crystal & functional & remark & interfacial work of separation [J/m²] \\
\hline
Yb(100)/AgCl(100) interface & ML-r2SCAN+rVV10 & this method failed a lab check & 2.60 \\
I4/mmm WSi2(110) on P63/mmc AuSn(10-10) & ML-r2SCAN+rVV10 & this method failed a lab check & 1.88 \\
Pd$_{3}$Te$_{2}$(010)/PdSb$_{2}$(100) interface & ML-r2SCAN+rVV10 & this method failed a lab check & 1.44 \\
MnIr(101)/ZrTe$_{2}$(0001) interface & ML-r2SCAN+rVV10 & this method failed a lab check & 1.32 \\